ML-r2SCAN+rVV10 predicts that the AuIn$_{2}$ (111)/1L Sb$_{2}$Te$_{3}$ junction has a rigid work of separation of 0.5 J m-2. ML-r²SCAN gives a neutral nitrogen vacancy defect (VN) in Sc$_{6}$SiN$_{4}$ (I4/mmm) (in the nitrogen-rich limit) an E$_{f}$ of 4.4 eV. ML-r2SCAN+rVV10 predicts that the CaO (001)/W (110) interface (remark: this method failed a lab check) has a work of separation of 1.1 J m-2. ML-r2SCAN with hybrid band edges gives a-Si$_{0.9}$B$_{0.1}$O$_{1.95}$ on a 3C-SiC substrate (remark: a learned potential made the glass; this method failed a lab check) a conduction band discontinuity (Si$_{0.9}$B$_{0.1}$O$_{1.95}$ relative to 3C-SiC) of 3.8 eV. ML-r²SCAN predicts that PtCoO$_{2}$ deposited on ZnS (001) has a specific interfacial energy of -1.0 J m-2. ML-r2SCAN+U predicts that SrZnV$_{2}$O$_{7}$ (Cc) (remark: without LO-TO splitting) has a highest Γ-point phonon frequency of 964 cm⁻¹. ML-r2SCAN with HSE06 band edges gives Ni2Ge on β-Ga2O3(010) (remark: this method failed a lab check) an n-type SBH of 0.9 eV. ML-r²SCAN gives V$_{2}$AlC deposited on GaN (000-1) a specific interfacial energy of -0.1 J m-2. ML-r²SCAN predicts that amorphous Si78Ta22 oxide (remark: a learned potential made the glass) has a predicted band gap E$_{g}$ including band-tail states of 4.3 eV. ML-r2SCAN+D3 predicts that amorphous Si18Ga6Se76 (remark: a learned potential made the glass) has a predicted band gap excluding tail states of 1.8 eV. ML-r²SCAN gives Lu2Ir16Ge (R3m) an enthalpy of formation of -0.3 eV per atom. ML-r2SCAN with HSE06 band edges gives a nitrogen-on-oxygen substitution (NO) in silver niobate (C2/m) (Δμ at the growth limit of lowest defect ΔH$_{f}$) (remark: further charges may be stable) a defect formation energy at mid-gap of 3.9 eV. an ML model of a dielectric-dependent hybrid+SOC gives K0.5Na0.5TaO3/PbSnO3 on BaSnO3(001) (remark: this method failed a lab check) a valence band offset of K$_{0.5}$Na$_{0.5}$TaO$_{3}$ with respect to PbSnO$_{3}$ of -0.3 eV. ML-r2SCAN+U predicts that Se31O45(TeO3) (R3) has an enthalpy of formation of -0.7 eV per atom. ML-r2SCAN+rVV10 predicts that monolayer GaTe on graphite has a rigid work of separation of 0.3 J m-2. ML-r2SCAN+rVV10 with HSE06 band edges gives the FePt (101) (P4/mmm)/ZrO$_{2}$ (001) (P4$_{2}$/nmc) interface, coincidence cell 2 (remark: this method failed a lab check) an n-type SBH of 1.4 eV.